ML estimates for possibly hypothetical materials (not first-principles results):

Within ML-r2SCAN+rVV10, Ge20As39Te8Se33 glass (at.%) (remark: a learned potential made the glass) is found to have a density of 4.6 g/cm³.